Estimates from a network trained on simulations for real and hypothetical materials

* amorphous Sm0.6Hf0.4O1.7 on monolayer MoS2: ML-r2SCAN with hybrid band edges (remark: a learned potential made the glass; this method failed a lab check; 4f levels left out) ΔEc (Sm0.6Hf0.4O1.7 relative to MoS2) 3.3 eV
* amorphous Sc0.7Mg0.3O2.05 on 4H-SiC: ML-r2SCAN with hybrid band edges (remark: a learned potential made the glass; this method failed a lab check) ΔEc (Sc0.7Mg0.3O2.05 relative to 4H-SiC) 0.8 eV